Neural-network predictions for possibly hypothetical materials:

Mn₂Pd₅Cu₅(012) surface (No. 47) by ML-r2SCAN → work function φ 4.58 eV
TaNi₂Ga/SiGe(001) interface by ML-r2SCAN → areal energy density of the interface 0.64 J/m2
cadmium(0001)/N-ended tungsten carbide-structured tantalum nitride (101̄2) by ML-r2SCAN+rVV10 (remark: this method failed a lab check) → ideal work of separation 0.99 J/m2
P6/mmm tantalum diboride (101̄1)/Fm3̄m rubidium sulfide (110) by ML-r2SCAN+rVV10 with HSE06 band edges (remark: this method failed a lab check) → n-SBH 0.54 eV